Machine-learning estimates, not calculations

Formula  Space group  Case  Method  Remark  Result
wurtzite zinc monoxide  -  pair made of a substitutional C impurity at the O site and a substitutional Ge impurity at the Zn site  estimated HSE06  -  pair binding energy (> 0 is attractive) for (C_O–Ge_Zn)[+1] from C_O[-1] + Ge_Zn[+2] 2.1 eV
scandium sesquioxide  Ia-3  vacancy-assisted diffusion of substitutional Sr on Sc sites, bixbyite, net charge -4  ML-HSE06  -  migration barrier 2.68 eV
zincblende indium monophosphide  F-43m  pair made of a substitutional Hf impurity at the In site and a substitutional Sn impurity at the In site  surrogate HSE06  -  pair binding energy (> 0 is attractive) for Fermi energy at mid-gap -0.29 eV
tetragonal strontium titanium trioxide  -  pair made of a substitutional C impurity at the Sr site and a substitutional S impurity at the O site  ML-estimated HSE06  -  pair binding energy (> 0 is attractive) for neutral defects 1.11 eV
c-boron monoarsenide  -  pair made of a substitutional Si impurity at the B site and a substitutional Zr impurity at the B site  ML-HSE06  shallow levels aren't counted  (+2/+1) level relative to the valence band maximum 1.69 eV
monoclinic ZrO2  P21/c  Nb on Zr's site next to interstitial Zr  surrogate HSE06  shallow levels aren't counted  (+3/+2) level relative to the valence band maximum 3.4 eV
corundum (aluminum(III) oxide)  -  pair made of a substitutional C impurity at the O site and interstitial K  estimated HSE06  shallow levels aren't counted  (+5/+4) level's depth below the conduction band minimum 6.92 eV
ZrSiO4  I41/amd  C on Zr's site next to Y on Si's site  ML-estimated HSE06  -  pair binding energy (> 0 is attractive) for (C_Zr–Y_Si)[+1] from C_Zr[+1] + Y_Si[0] 1.99 eV
hafnium(IV) oxide  Pca2₁  diffusion of interstitial Mn, polar orthorhombic, net charge +4  ML-estimated r²SCAN  -  migration barrier 2.96 eV
2H-WS2  P63/mmc  B on W's site next to S on W's site  surrogate HSE06  -  pair binding energy (> 0 is attractive) for (B_W–S_W)[0] from B_W[0] + S_W[0] 0.54 eV
2H-tungsten(IV) selenide  P6₃/mmc  pair made of a substitutional Hf impurity at the W site and interstitial H  ML-HSE06  -  pair binding energy (> 0 is attractive) for Fermi energy at the conduction band edge 0.84 eV
carbon  Fd-3m  diffusion of interstitial Cu, diamond-cubic, doubly positive  estimated r²SCAN  -  migration barrier 0.69 eV
2H-MoS2  P63/mmc  Ga on Mo's site next to interstitial Co  ML-predicted HSE06  shallow levels aren't counted  (-1/-2) level relative to the valence band maximum 0.7 eV
bixbyite yttrium sesquioxide  -  pair made of a substitutional C impurity at the Y site and interstitial H  ML-HSE06  shallow levels aren't counted  (0/-2) level relative to the valence band maximum 4.43 eV
α-quartz silicon(IV) oxide  -  pair made of a substitutional P impurity at the Si site and a substitutional Sc impurity at the Si site  ML-predicted HSE06  -  pair binding energy (> 0 is attractive) for (P_Si–Sc_Si)[-2] from P_Si[-1] + Sc_Si[-1] 0.17 eV
cadmium(II) telluride  F-43m  diffusion of interstitial Ba, zinc-blende, doubly positive  ML-HSE06  -  migration barrier 1.16 eV
zincblende zinc monosulfide  -  pair made of a substitutional Ag impurity at the Zn site and a substitutional O impurity at the S site  ML-estimated HSE06  -  pair binding energy (> 0 is attractive) for (Ag_Zn–O_S)[0] from Ag_Zn[0] + O_S[0] 0.57 eV
4H-carborundum  -  pair made of a substitutional Sb impurity at the Si site and interstitial O  estimated HSE06  -  pair binding energy (> 0 is attractive) for (Sb_Si–Oᵢ)[+1] from Sb_Si[+1] + Oᵢ[0] -0.06 eV
gallium mononitride  P6₃mc  diffusion of interstitial Ru, wurtzite, triply positive  ML-estimated r²SCAN  -  migration barrier 2.06 eV
hafnium zirconate  Pc  diffusion of interstitial P, ordered ferroelectric, singly positive  estimated r²SCAN  -  migration barrier 1.35 eV
diamond-cubic Ge  Fd-3m  As on Ge's site next to interstitial N  surrogate HSE06  -  pair binding energy (> 0 is attractive) for Fermi energy at mid-gap 0.54 eV
TiC  Fm-3m  As migration by the vacancy mechanism, rock-salt, on C's site, paired with a vacancy of C  ML-r²SCAN  -  migration barrier 4.48 eV
indium gallium zinc oxide  P2/m  pair made of a substitutional Sn impurity at the In site and a substitutional Ta impurity at the Zn site, modeled as an ordered alloy  estimated HSE06  shallow levels aren't counted  (+4/+3) level relative to the valence band maximum 2.18 eV
wurtzite aluminium nitride  P6₃mc  pair made of a substitutional Sc impurity at the Al site and a substitutional Te impurity at the N site  ML-HSE06  -  pair binding energy (> 0 is attractive) for (Sc_Al–Te_N)[+2] from Sc_Al[0] + Te_N[+2] 0.43 eV